These calculated values have been blurred a little, so none is exact.

Approximate r²SCAN+rVV10 with HSE06 band edges puts the φ<sub>Bp</sub> for P-62m Pd2Ge(10-11) on Fm-3m NaI(110) (remark: this method failed a lab check: a barrier's change between two metals on one substrate) at 2.30 eV.
In approximate r²SCAN, the segregation energy from bulk Ge associated with Ga_Ge or Ga_Si at the Ge/Si<sub>0.25</sub>Ge<sub>0.75</sub>(001) heterointerface (areal density 1.59 × 10¹⁴ cm⁻²) (remark: the alloy is an ordered stand-in) is 0.00 eV.
This section concerns Au migration by the interstitial mechanism in MoS2 (P63/mmc, bulk 2H, charge +1) (remark: r2SCAN's barrier changed by -0.11 eV from the smaller supercell to the larger, so it may not be converged in the cell's size), whose energy barrier for migration within the (0 0 1) plane in approximate HSE06 is 0.29 eV.
System: tetragonal AlInAs<sub>2</sub>(100) [zincblende (110)] on top of tetragonal BaS<sub>3</sub>(001); functional: approximate r²SCAN+rVV10 with HSE06 band edges; valence band offset ΔE<sub>v</sub> (positive if lower in BaS<sub>3</sub>): about 1.41 eV.
Result for Hg in an hcp Co matrix (T = 500 K), approximate r²SCAN level, ΔE<sub>seg</sub> (deepest site): about -0.63 eV.
